Formula & Symmetry & System & Method & Remark & Result \\
\hline
β-Ga$_2$O$_3$(001) covered by TiB$_2$ & - & - & ML-DFT-r2SCAN & - & interface energy 0.68 J/m² \\
Fr2PbF6 & P-3m1 & (01-14) surface, from the bulk band edges & ML-DFT-r2SCAN & - & ionization energy 8.94 eV \\
BaCaBeSi$_2$O$_7$ & P1 & (10$\bar{1}$) face & ML-DFT-r2SCAN & - & ionization energy 5.84 eV \\
MgSnAs$_2$ & I$\bar{4}$2d & C$_{Sn}$ defect, in the growth limit that most favours this defect & ML-r2SCAN+rVV10 with HSE06 band edges & further charges may be stable & formation energy with Fermi level in mid gap 2.78 eV \\
Fm$\bar{3}$m Cs$_2$SnCl$_6$(100) covered by P6$_3$/mmc Ru(10$\bar{1}$0) & - & - & ML-r2SCAN+rVV10 with HSE06 band edges & this method failed a lab check & electron barrier 0.69 eV \\
Ge$_2$SnO$_6$ & C2/c & Ge_Sn + Sn_Ge antisite pair, charge: 0 & ML-DFT-r2SCAN & - & energy to exchange two nearby atoms 1.19 eV \\
SrZr$_4$(PO$_4$)$_6$ & R$\bar{3}$ & Li$_{Sr}$ defect & ML-DFT-HSE06 & further charges may be stable & transition level above valence band (0/-1) 0.69 eV \\
melt-quenched amorphous Ni-Ta-N (32 at.% Ta and 29 at.% N, balance Ni) & - & - & ML-DFT-r2SCAN & a learned potential made the glass & formation energy -0.46 eV/atom \\